Predictions of a model fitted to DFT (not simulated directly)

SrHgS2 (space group Pna21, orthorhombic); ML-HSE06; estimated band gap 2.54 eV
SnS3 (space group Pbcm); ML-HSE06+D3; estimated band gap 0.80 eV
Li7NbO6 (space group P42/mmc); ML-HSE06; estimated band gap 5.00 eV
CaBeSeS (space group C2, monoclinic); ML-HSE06; estimated band gap 3.46 eV